Estimated by a model fitted to DFT

ML-predicted DFT-HSE06 gives the (B_C + Feᵢ) complex in diamond (C) (remark: shallow levels aren't counted) a (+1/0) thermodynamic transition level below the conduction band edge of 3.25 eV.
ML-DFT-HSE06 predicts that the (Na_Ca + Ti_Ca) complex in CaF₂ (Fm3̄m) (remark: shallow levels aren't counted) has a (-1/-2) thermodynamic transition level below the conduction band edge of 0.08 eV.
estimated DFT-HSE06 gives Hf on Si's site next to Sc on Si's site in α-quartz SiO2 (P3221) (remark: shallow levels aren't counted) a (0/-1) thermodynamic transition level below the conduction band edge of 5.86 eV.
ML-estimated DFT-HSE06 gives the (Re_Hf + Cuᵢ) complex in baddeleyite-type HfO₂ (remark: shallow levels aren't counted) a (-2/-3) thermodynamic transition level below the conduction band edge of 0.28 eV.